Calculated results with some random noise added

Crystal	Symmetry	Case	Method	Remark	Result
hafnon (HfSiO₄)	-	Al_Si–La_Hf center	approximate HSE06 hybrid DFT	Al_Si–La_Hf can rearrange into a lower defect	E(0/+) - E_VBM -0.34 eV
wurtzite AlN	-	Mg_Al–Zr_Al center	approximate HSE06 hybrid DFT	-	E(0/+) - E_VBM 0.18 eV
wurtzite GaN	P63mc	Zn on Ga's site	approximate HSE06 hybrid DFT	-	E(-/0) - E_VBM 0.61 eV
monoclinic ZrO₂	-	Hf_Zr–Y_Zr center	approximate HSE06 hybrid DFT	-	E(-/0) - E_VBM 0.64 eV